Rough figures, taken from calculations and perturbed at random

When the As interstitial with charge +3 in SiC (4H) is calculated with approximate r2SCAN, the migration barrier (within the (0 0 1) plane) is 2.09 eV.